| Compound | Theory | Remark | Density [g/cm^3] |
|---|---|---|---|
| a-Al–Lu–Mg–La–O (28.6 at.% Al, 4.5 at.% Lu, 4.1 at.% Mg, 3.7 at.% La and 59.2 at.% O) | ML-r2SCAN+rVV10 | a learned potential made the glass | 4.3 |
| a-SbTeSeS (atomic ratio Sb:Te:Se:S = 13:40:15:32) | ML-r2SCAN+rVV10 | a learned potential made the glass | 4.7 |
| a-Ta–Pb–Si–B–O (21.7 at.% Ta, 5.4 at.% Pb, 2.6 at.% Si, 2.2 at.% B and 68.1 at.% O) | ML-r2SCAN+rVV10 | a learned potential made the glass | 7.0 |
| a-Ge–W–Ga–O (19.9 at.% Ge, 6.4 at.% W, 5.8 at.% Ga and 67.8 at.% O) | ML-r2SCAN+rVV10 | a learned potential made the glass | 4.3 |
| amorphous Fe63Zr24Co8P5 | ML-r2SCAN | a learned potential made the glass | 7.3 |
| a-Hf–Al–Ti–Y–O (16.7 at.% Hf, 9.3 at.% Al, 5.3 at.% Ti, 4.3 at.% Y and 64.4 at.% O) | ML-r2SCAN+rVV10 | a learned potential made the glass | 6.8 |
| a-Si–La–Hf–O (19.6 at.% Si, 9.8 at.% La, 5.6 at.% Hf and 65 at.% O) | ML-r2SCAN+rVV10 | a learned potential made the glass | 4.7 |
| a-NbHfSe (atomic ratio Nb:Hf:Se = 20:15:65) | ML-r2SCAN+rVV10 | a learned potential made the glass | 6.4 |